Neural-network predictions for real and hypothetical materials.

We ran ML-r²SCAN on the Bi3Cu/a-Al2O3 interface (remark: a learned potential made the glass; this method failed a lab check) and found that its effective work function is 4.36 eV.
When the Lu3Zr/a-ZrO2 interface is calculated with ML-r²SCAN (remark: a learned potential made the glass; this method failed a lab check), the effective work function is 3.59 eV.
We ran ML-r²SCAN on crystalline Ni3Ti on amorphous Al2O3 (remark: a learned potential made the glass; this method failed a lab check) and found that its effective work function is 4.25 eV.
When the Be3Ni/a-ZrO2 interface is calculated with ML-r²SCAN (remark: a learned potential made the glass; this method failed a lab check), the effective work function is 3.74 eV.
When crystalline Ir3Au on amorphous Al2O3 is calculated with ML-r²SCAN (remark: a learned potential made the glass; this method failed a lab check), the effective work function is 5.39 eV.
When the crystalline TaWN2/a-HfO2 interface, interfacial oxygen 4.5 nm⁻² is calculated with ML-r²SCAN (remark: a learned potential made the glass; this method failed a lab check), the effective work function is 4.66 eV.
We ran ML-r²SCAN on crystalline W3AlN4 on amorphous HfSiO4 (remark: a learned potential made the glass; this method failed a lab check) and found that its effective work function is 4.50 eV.
We ran ML-r²SCAN on the largely disordered LaZr/a-HfO2 interface (remark: a learned potential made the glass; this method failed a lab check) and found that its effective work function is 3.34 eV.